ML-DFT-r2SCAN predicts that La3Mg4Sb3Ir4Au3 [Cmc2_1] has a reflectance at 450 nm of 45.2 %.
ML-r2SCAN with HSE06 band edges gives Cu on the Y site in yttrium oxysulfate [C2/c] (in the growth that favours it most) (remark: further charges may be stable) a defect formation energy at the valence band maximum (q = 0) of 1.75 eV.